Ti(0001) bonded to Y2O3(110)
functional: ML-r2SCAN+rVV10 with HSE06 band edges
n-type Schottky barrier: 1.2 eV